Surrogate-model predictions

With ML-estimated r2SCAN+rVV10, we obtain for monoclinic Pb₂O₃(101̄) grown on cubic Cu₃TaTe₄(110) a work of separation (WoS) of 0.77 J/m².
Calculations on La(001) on top of corundum-structured Ga₂O₃(0001) with ML-estimated r2SCAN+rVV10 (remark: this method failed a lab check: a work of adhesion's change between two substrates) yield an interfacial cleavage energy of 2.66 J/m².
With ML-estimated r2SCAN+rVV10, we obtain for tetragonal HfSiO₄(101) grown on monoclinic Ca₃V₂O₈(112̄) a work of separation (WoS) of 1.77 J/m².
Calculations on P-3m1 AgScSe2(10-10) on Pnma YCuS2(001) with ML-estimated r2SCAN+rVV10 yield a work of separation (WoS) of 0.85 J/m².
Calculations on cubic Li(110) grown on cubic HfN(100) with ML-estimated r2SCAN+rVV10 yield a work of separation (WoS) of 1.45 J/m².
With ML-estimated r2SCAN+rVV10, we obtain for CuAu(101) on top of RhSi(001) (remark: this method has passed no lab check, and failed one on pairs that react) an interfacial cleavage energy of 2.52 J/m².
Calculations on rhombohedral SrCN₂(011̄2) grown on cubic CdTe(110) with ML-estimated r2SCAN+rVV10 yield a work of separation (WoS) of 0.36 J/m².
Calculations on monoclinic Ni₅Ge₃(100) grown on cubic PdGa(111) with ML-estimated r2SCAN+rVV10 yield a work of separation (WoS) of 3.01 J/m².
With ML-estimated r2SCAN+rVV10, we obtain for tetragonal Mn₂Au(001) grown on tetragonal Ta₄N₅(001) a work of separation (WoS) of 2.92 J/m².
Calculations on cubic Rb₂Se(111) grown on monoclinic ScAl₃N₄(010) [wurtzite (11-20)] with ML-estimated r2SCAN+rVV10 yield a work of separation (WoS) of 0.55 J/m².
With ML-estimated r2SCAN+rVV10, we obtain for cubic Cr₃Si(111) grown on orthorhombic Al₄CO₄(010) (remark: this method failed a lab check: work of separation) a work of separation (WoS) of 1.66 J/m².
Calculations on orthorhombic LaRhO₃(001) grown on orthorhombic YScO₃(001) with ML-estimated r2SCAN+rVV10 yield a work of separation (WoS) of 3.57 J/m².
Calculations on orthorhombic LaRh(010) grown on hexagonal CdS(101̄0) with ML-estimated r2SCAN+rVV10 (remark: this method failed a lab check: work of separation) yield a work of separation (WoS) of 1.66 J/m².
Calculations on cubic Co(110) grown on hexagonal LaGa₂(101̄1) with ML-estimated r2SCAN+rVV10 yield a work of separation (WoS) of 2.92 J/m².
Calculations on cubic ScPt(110) grown on hexagonal YB₂(101̄1) with ML-estimated r2SCAN+rVV10 yield a work of separation (WoS) of 3.06 J/m².
With ML-estimated r2SCAN+rVV10, we obtain for tetragonal MnIr(112) grown on cubic SnTe(110) (remark: this method failed a lab check: work of separation) a work of separation (WoS) of 2.18 J/m².
With ML-estimated r2SCAN+rVV10, we obtain for Cu₃Au(111) on top of LaAlO₃(101̄4) (remark: this method failed a lab check: a work of adhesion's change between two substrates) an interfacial cleavage energy of 1.08 J/m².
With ML-estimated r2SCAN+rVV10, we obtain for cubic TiPtSn(110) grown on hexagonal BeO(101̄0) a work of separation (WoS) of 1.31 J/m².
Calculations on Pnma NdGaO3(001) on Pnma GdScO3(100) with ML-estimated r2SCAN+rVV10 yield a work of separation (WoS) of 3.15 J/m².
Calculations on tetragonal TaNi₂(001) grown on tetragonal Pa(101) with ML-estimated r2SCAN+rVV10 yield a work of separation (WoS) of 4.75 J/m².
With ML-estimated r2SCAN+rVV10, we obtain for hexagonal Hf₃Al₃C₅(0001) grown on cubic GaN(111)A (remark: this method failed a lab check: work of separation) a work of separation (WoS) of 3.43 J/m².
With ML-estimated r2SCAN+rVV10, we obtain for Fe(110) on Sn-ended CaSnO3(010) (orthorhombic perovskite structure) (remark: this method failed a lab check: a work of adhesion's change between two substrates) an interfacial cleavage energy of 2.4 J/m².
Calculations on orthorhombic Mo₂C(101) grown on hexagonal Pm(0001) with ML-estimated r2SCAN+rVV10 yield a work of separation (WoS) of 3.5 J/m².
Calculations on cubic Pb(110) grown on cubic BAs(110) with ML-estimated r2SCAN+rVV10 (remark: this method failed a lab check: work of separation) yield a work of separation (WoS) of 1.12 J/m².